Estimates for ideal, clean interfaces

Formula; Functional; Remark; Interfacial work of separation [J m-2]
monoclinic TiO (001) deposited on tetragonal Nb5Te4 (110); estimated r²SCAN+rVV10; -; 1.32
hexagonal MoN (11-20) deposited on cubic Ca (110); estimated r²SCAN+rVV10; -; 2.09
Pmn21 WTe2(001) on Pm-3m Na3OCl(110); estimated r²SCAN+rVV10; this method failed a lab check: work of separation; 0.42
cubic NbC (100) deposited on cubic LuNiSb (100); estimated r²SCAN+rVV10; this method failed a lab check: work of separation; 1.89
P42/mnm MoO2(101) on Pnma Ni2Si(001); estimated r²SCAN+rVV10; -; 2.55
cubic LaCd (100) deposited on cubic TaIr3 (111); estimated r²SCAN+rVV10; -; 3.47
tetragonal BiOF (001) deposited on cubic BaZrO3 (100); estimated r²SCAN+rVV10; -; 0.86
I-42d AgGaSe2(103) on P4/nmm LaOF(100); estimated r²SCAN+rVV10; -; 0.58